Ni$_6$TiY (No. 187) / ML-DFT-r2SCAN / lowest of the three principal unscreened plasma energies: 2.37 eV
BeGa2TeS6 (C2/c) / ML-r2SCAN + SOC / spin-splitting energy ΔE (CB): 0.0 meV